Calculated results with some random noise added

Q: What does approximate HSE06 give for calcium replacing an aluminum atom next to a missing aluminum atom in alpha-Al2O3 (remark: Ca_Al–v_Al(-4) may not be converged; Ca_Al–v_Al can rearrange into a lower defect; v_Al can rearrange into a lower defect)?
A: The binding energy for E_F pinned at mid-gap is -0.39 eV.

Task: estimate the approximate HSE06 result for one Ga atom in place of a host Si atom as a nearest neighbour of one Sb atom in place of a host Si atom in Si-I.
Answer: binding energy (positive if they attract) (Fermi level at the valence band's top) 0.47 eV